Estimated by a model fitted to DFT

According to surrogate HSE06, one P atom in place of a host Zn atom and substitutional Ti on the Zn site on neighbouring sites in zinc-blende ZnS (remark: shallow levels aren't counted) has a ε(+3/+2) above the valence band maximum of 0.89 eV.
At the estimated HSE06 level, a complex of a B_Si substitution and Pt replacing a C atom in 3C-SiC shows a binding energy (positive if they attract) (B_Si(-1) + Pt_C(+2) → B_Si–Pt_C(+1)) of 2.9 eV.
According to ML-predicted HSE06, Al in place of one Hf atom paired with a Sr_Hf substitution in monoclinic HfO2 (remark: shallow levels aren't counted) has a position of the -1/-3 level above the VBM of 1.98 eV.
According to ML-HSE06, C on O's site next to interstitial Ni in cassiterite (SnO2) has a complex binding energy with E_F at mid-gap of -0.54 eV.
At the ML-HSE06 level, the nearest-neighbour pair of N at a site normally held by O and the Li-on-Hf substitution in HfZrO4 (Pc) (an ordered alloy) (remark: shallow levels aren't counted) shows a +4/+2 level below the conduction band minimum of 4.27 eV.
At the ML-estimated HSE06 level, substitutional Cl on the O site paired with a single Mg atom replacing La at nearest-neighbour distance in A-type La2O3 shows a binding energy (positive if they attract) (Cl_O(+1) + Mg_La(+1) → Cl_O–Mg_La(+2)) of 1.18 eV.
At the estimated HSE06 level, W in interstitial configuration [+3] in crystalline InGaZnO4, with Ga and Zn ordered in rows shows a kinetic barrier to long-range diffusion of 1.33 eV.
At the ML-predicted HSE06 level, Co_int, q = 0 in germanium shows a kinetic barrier to long-range diffusion of 0.11 eV.
According to ML-HSE06, a nearest-neighbor pair of molybdenum substituting for zinc and a silver atom occupying a zinc site in zinc-blende ZnSe has a binding energy of the pair in charge state +1 of 0.76 eV.
At the ML-HSE06 level, the F_O-Te_O pair in bixbyite Sc2O3 shows a charge-conserving binding energy for F_O(+1) + Te_O(+2) → F_O–Te_O(+3) of -0.06 eV.
According to estimated HSE06, interstitial Lu diffusion in TiO2 (P42/mnm) (rutile, charge +3) has an energy barrier for diffusion (excluding formation) of 1.6 eV.
According to surrogate r2SCAN, Ba migration by the interstitial mechanism in YF3 (Pnma) (orthorhombic, charge +2) has a diffusion barrier of 1.57 eV.
According to estimated HSE06, Mg on Si's site next to a vacancy of O in hafnon (HfSiO4) has a binding energy (positive if they attract) (Fermi level at mid-gap) of 2.45 eV.
At the estimated HSE06 level, substitutional C on the Al site adjacent to the Mg-on-Al substitution in theta-Al2O3 shows a binding energy (positive if they attract) (C_Al(-2) + Mg_Al(-1) → C_Al–Mg_Al(-3)) of -0.53 eV.
At the estimated HSE06 level, Na occupying one Zr site with the O interstitial as its nearest neighbour in monoclinic ZrO2 shows a binding energy of the -5 complex of -0.59 eV.
At the surrogate HSE06 level, Te on N's site next to interstitial Co in wurtzite GaN (remark: shallow levels aren't counted) shows a location of ε(+2/0) above the valence band edge of 3.15 eV.
At the ML-predicted HSE06 level, Sr on B's site next to Zr on B's site in zinc-blende BAs (remark: shallow levels aren't counted) shows a transition level for +2/+1 relative to the VBM of 0.28 eV.
At the ML-r2SCAN level, vacancy-mediated palladium diffusion in TiSi2 (Fddd) (C54, on Si's site, paired with a vacancy of Si) shows a kinetic barrier to long-range diffusion of 1.41 eV.
At the estimated HSE06 level, Sn on Al's site next to interstitial Na in wurtzite AlN (P63mc) shows a binding energy (positive if they attract) (Sn_Al(-1) + Na_i(-1) → Sn_Al–Na_i(-2)) of 1.2 eV.
According to estimated r2SCAN, the +3 state of Pd in interstitial configuration in bixbyite In2O3 has a hopping barrier for long-range diffusion of 1.37 eV.
At the ML-estimated HSE06 level, Mg occupying one B site directly beside As substituting for N in cubic BN shows a binding energy (positive if they attract) (Fermi level at mid-gap) of -0.7 eV.
At the ML-HSE06 level, antimony on the tungsten site beside germanium replacing a tungsten atom in 2H-WSe2 (P63/mmc) shows a pair binding energy at total charge -3 of -0.83 eV.
According to estimated HSE06, C on the Ca site paired with a Na atom occupying a Ca site in CaF2 (Fm-3m) (remark: shallow levels aren't counted) has a +3/+2 transition level relative to the CBM (downward) of 9.06 eV.
At the ML-HSE06 level, the nearest-neighbour pair of interstitial Cr and a single Be atom replacing Si in diamond cubic Si (Fd-3m) shows a complex binding energy, Be_Si(-2) + Cr_i(+1) + h⁺ → Be_Si–Cr_i(0) of 1.59 eV.
At the ML-predicted HSE06 level, C on O's site next to N on O's site in cuprite (Cu2O) (remark: shallow levels aren't counted) shows a -1/-2 thermodynamic level below the CBM of 0.46 eV.
At the surrogate HSE06 level, one Sr atom in place of a host Si atom and substitutional Ag on the Si site on neighbouring sites in α-quartz SiO2 (P3221) (remark: shallow levels aren't counted) shows an energy of the -3/-4 transition below the conduction band bottom of 3.2 eV.
According to estimated HSE06, migration of interstitial W in GaAs (F-43m) (zinc-blende, charge 0) has a migration barrier of 1.27 eV.
At the ML-estimated r2SCAN level, diffusing Sn interstitials carrying total charge +2 in GaP (zinc-blende) shows a hopping barrier for long-range diffusion of 1.34 eV.
According to estimated r2SCAN, vacancy-mediated Mn_N (V_N partner) in rock-salt ZrN has a migration barrier of 3.89 eV.
According to estimated HSE06, indium substituting for lanthanum next to magnesium at an aluminum site in rhombohedral LaAlO3 (remark: shallow levels aren't counted) has a ε(+2/+1) above the valence band maximum of 0.05 eV.
At the surrogate HSE06 level, substitutional selenium on the tellurium sublattice next to a vacancy on the tellurium site in zinc-blende ZnTe (remark: shallow levels aren't counted) shows a +2/0 level, VBM-referenced of 1 eV.
At the ML-estimated HSE06 level, the Si-on-N substitution with the In-on-Si substitution as its nearest neighbour in β-Si3N4 shows a binding energy of the complex formed via In_Si(+1) + Si_N(+2) + h⁺ → In_Si–Si_N(+4) of 5.34 eV.